{"formula": "monolayer h-BN in contact with TaC(100)", "xc": "ML-r²SCAN+rVV10 with HSE06 band edges", "remark": "this method failed a lab check", "electron barrier [eV]": 2.00}
{"formula": "monolayer ZrSe2 in contact with ZrSiTe", "xc": "ML-r²SCAN+rVV10 with HSE06 band edges", "remark": "this method failed a lab check", "electron barrier [eV]": 0.28}
{"formula": "monolayer phosphorene in contact with NiAl(110)", "xc": "ML-r²SCAN+rVV10 with HSE06 band edges", "remark": "this method failed a lab check", "electron barrier [eV]": 0.46}
{"formula": "monolayer GaSe in contact with Ru(11-20)", "xc": "ML-r²SCAN+rVV10 with HSE06 band edges", "remark": "this method failed a lab check", "electron barrier [eV]": 1.04}